Estimated by a model fitted to DFT

Rh(001) on PdSi(111) (MnP structure) by surrogate r2SCAN+rVV10 (remark: this method has passed no lab check, and failed one on pairs that react) => ideal work of separation (W_sep) 4.41 J/m2
cubic LiI(100)/cubic CdSe(100) by surrogate r2SCAN+rVV10 => separation work 0.51 J/m2